Surrogate-model predictions for materials that may not exist (not first-principles results).

[ML-r2SCAN+U] Sr4Fe6BO14 in Cmc21: estimated electronic band gap = 1.0 eV
[ML-r2SCAN+rVV10] Sc2TiAl2Cu2 in Fm-3m: estimated electronic band gap = 0.0 eV
[ML-r2SCAN] Zn3Ga2Cu6Pd27 in Pmma: estimated electronic band gap = 0.0 eV
[ML-r2SCAN] Pb2PH3 in #12: estimated electronic band gap = 1.0 eV